Approximate values from a learned model for known or invented materials:

Task: estimate the ML-DFT-r2SCAN result for TiZr2Ir4Zn intermetallic (R-3m).
Answer: plasma frequency 4.14 eV